Surrogate-model predictions

P4/mbm Mo3B2(201) on Fd-3m LaMg2(100) by ML-estimated r²SCAN+rVV10 -> work of separation per unit area 2.7 J/m^2